Surrogate-model predictions

Calculations on Zr (10-10) on GaF$_3$ (01-12) with surrogate r2SCAN+rVV10 (remark: this method failed a lab check: work of separation) yield a work per unit area to separate the interface into two free surfaces of 2.66 J m-2.

Calculations on W$_5$Si$_3$ (110) on MnAl (001) with surrogate r2SCAN+rVV10 yield a work per unit area to separate the interface into two free surfaces of 4.32 J m-2.

Calculations on Pm-3m ScPt3(111) on Fm-3m Ag(111) with surrogate r2SCAN+rVV10 yield a work per unit area to separate the interface into two free surfaces of 3.05 J m-2.

Calculations on C2/m CoGe(001) on Fm-3m MgS(100) with surrogate r2SCAN+rVV10 (remark: this method failed a lab check: work of separation) yield a work per unit area to separate the interface into two free surfaces of 1.64 J m-2.

Calculations on ErSb (100) on AlAs (110) with surrogate r2SCAN+rVV10 (remark: this method failed a lab check: work of separation) yield a work per unit area to separate the interface into two free surfaces of 0.69 J m-2.

With surrogate r2SCAN+rVV10, we obtain for the CoAl (110)/FeB-type TiSi (001) interface (remark: this method has passed no lab check, and failed one on pairs that react) a reversible work per unit area to separate the interface into two free surfaces of 3.09 J m-2.

Calculations on InI (010) on AlAs (110) with surrogate r2SCAN+rVV10 yield a work per unit area to separate the interface into two free surfaces of 0.35 J m-2.

Calculations on CoSi (100) on TiAl (110) with surrogate r2SCAN+rVV10 yield a work per unit area to separate the interface into two free surfaces of 3.47 J m-2.

Calculations on B$_{13}$C$_2$ (0001) on VTc (111) with surrogate r2SCAN+rVV10 yield a work per unit area to separate the interface into two free surfaces of 4.3 J m-2.

With surrogate r2SCAN+rVV10, we obtain for TcP$_3$ (100) on La$_2$O$_2$Se (01-11) a work per unit area to separate the interface into two free surfaces of 0.91 J m-2.

Calculations on Pnma YFeO3(100) on F-43m ScPtSb(110) with surrogate r2SCAN+rVV10 yield a work per unit area to separate the interface into two free surfaces of 1.95 J m-2.

With surrogate r2SCAN+rVV10, we obtain for NbAu$_2$ (10-10) on Cu$_6$Sn$_5$ (100) a work per unit area to separate the interface into two free surfaces of 3.2 J m-2.

Calculations on Pt (111) on ZnGeO$_3$ (0001) with surrogate r2SCAN+rVV10 (remark: this method failed a lab check: work of separation) yield a work per unit area to separate the interface into two free surfaces of 1.32 J m-2.

Calculations on Ta$_2$Te$_3$ (20-1) on Nb$_3$Te (100) with surrogate r2SCAN+rVV10 yield a work per unit area to separate the interface into two free surfaces of 1.65 J m-2.

Calculations on Ni (100) on Ca$_2$AsI (0001) with surrogate r2SCAN+rVV10 (remark: this method failed a lab check: work of separation) yield a work per unit area to separate the interface into two free surfaces of 0.55 J m-2.

With surrogate r2SCAN+rVV10, we obtain for I4/mcm Ir3Si(001) on Fm-3m Pd(100) a work per unit area to separate the interface into two free surfaces of 4.6 J m-2.

With surrogate r2SCAN+rVV10, we obtain for NbRu (111) on LaSeF (10-14) (remark: this method failed a lab check: work of separation) a work per unit area to separate the interface into two free surfaces of 1.9 J m-2.

With surrogate r2SCAN+rVV10, we obtain for LiPb (01-12) on BaHCl (001) (remark: this method failed a lab check: work of separation) a work per unit area to separate the interface into two free surfaces of 0.3 J m-2.

With surrogate r2SCAN+rVV10, we obtain for Ni$_3$Si (110) on ScNi$_2$ (111) a work per unit area to separate the interface into two free surfaces of 4.42 J m-2.

Calculations on PtTe$_2$ (0001) on ZnSe (111)B with surrogate r2SCAN+rVV10 (remark: this method failed a lab check: work of separation) yield a work per unit area to separate the interface into two free surfaces of 0.5 J m-2.

With surrogate r2SCAN+rVV10, we obtain for the Ag (111)/anti-anatase-type Mo$_2$N (100) interface (remark: this method has passed no lab check, and failed one on pairs that react) a reversible work per unit area to separate the interface into two free surfaces of 2.25 J m-2.

With surrogate r2SCAN+rVV10, we obtain for Cmcm BaPd(111) on Fm-3m Pd(110) a work per unit area to separate the interface into two free surfaces of 2.84 J m-2.

Calculations on Pm-3n Nb3Sn(100) on Cmcm YSi(001) with surrogate r2SCAN+rVV10 yield a work per unit area to separate the interface into two free surfaces of 3.01 J m-2.

Calculations on NdCd (100) on SnO (001) with surrogate r2SCAN+rVV10 (remark: this method failed a lab check: work of separation) yield a work per unit area to separate the interface into two free surfaces of 1.66 J m-2.

With surrogate r2SCAN+rVV10, we obtain for Sc(0001) on Ca-ended CaZrO3(010) (orthorhombic perovskite structure) (remark: this method failed a lab check: a work of adhesion's change between two substrates) a reversible work per unit area to separate the interface into two free surfaces of 1.62 J m-2.

With surrogate r2SCAN+rVV10, we obtain for Pm-3m TbHg(100) on I-42m Cu2WS4(001) (remark: this method failed a lab check: work of separation) a work per unit area to separate the interface into two free surfaces of 2.4 J m-2.

With surrogate r2SCAN+rVV10, we obtain for In (001) on K$_2$PtS$_2$ (011) (remark: this method failed a lab check: work of separation) a work per unit area to separate the interface into two free surfaces of 0.46 J m-2.

With surrogate r2SCAN+rVV10, we obtain for MgIn$_2$S$_4$ (100) on KLaO$_2$ (10-14) a work per unit area to separate the interface into two free surfaces of 0.7 J m-2.

With surrogate r2SCAN+rVV10, we obtain for LuMg (100) on TiAl$_3$ (101) a work per unit area to separate the interface into two free surfaces of 2.98 J m-2.

Calculations on FeAl$_6$ (100) on BaAu$_2$P$_4$ (001) with surrogate r2SCAN+rVV10 (remark: this method failed a lab check: work of separation) yield a work per unit area to separate the interface into two free surfaces of 1.96 J m-2.

With surrogate r2SCAN+rVV10, we obtain for TaO$_2$ (101) on SrCO$_3$ (001) (remark: this method failed a lab check: work of separation) a work per unit area to separate the interface into two free surfaces of 1.36 J m-2.

With surrogate r2SCAN+rVV10, we obtain for TaSe$_3$ (001) on Au (100) a work per unit area to separate the interface into two free surfaces of 1.05 J m-2.